Predictions of a model fitted to DFT for possibly hypothetical materials (not simulated directly).

| Formula | Symmetry | Case | Functional | Remark | Result |
|---|---|---|---|---|---|
| NNd$_{3}$Zn(100) surface | Pm$\bar{3}$m | - | ML-r²SCAN | - | surface energy σ 0.85 J/m² |
| SeSn$_{3}$Zr$_{5}$(10$\bar{1}$2) surface | P6$_{3}$/mcm | - | ML-r²SCAN | - | electron work function 3.74 eV |
| GeInSe | C2/m | - | ML-GW (G₀W₀@r2SCAN) | - | predicted band gap 0.93 eV |
| Cd$_{3}$O$_{4}$PtSe$_{2}$Zr | P2$_{1}$/c | - | ML-HSE06 | - | predicted band gap 1.47 eV |
| F$_{8}$Mn$_{3}$Na$_{2}$(0001) surface | R$\bar{3}$m | from the bulk band edges | ML-r2SCAN+U | - | ionization potential 4.44 eV |
| amorphous zirconium tantalum oxide (Ta/(Zr+Ta) = 0.45) | - | - | ML-r2SCAN+rVV10 | a learned potential made the glass | ρ 6.71 g/cm³ |
| BaGa$_{2}$La$_{2}$O$_{8}$Pb | P2$_{1}$ | vacant Pb site (Va$_{Pb}$), under the most favorable growth conditions for the defect | ML-r2SCAN with HSE06 band edges | further charges may be stable | energy of defect formation with the Fermi level at the gap centre 0.84 eV |
| Au$_{2}$SbSn$_{2}$Te(21$\bar{3}$0) surface | P$\bar{6}$m2 | - | ML-r²SCAN | - | surface energy σ 0.37 J/m² |